{"compound": "cubic LiHW2O6", "space_group": "Fm-3m", "method": "ML-r²SCAN", "shear modulus μ [GPa]": 95}
{"compound": "tetragonal Co4CuGa5", "space_group": "P4/mmm", "method": "ML-r²SCAN", "shear modulus μ [GPa]": 74}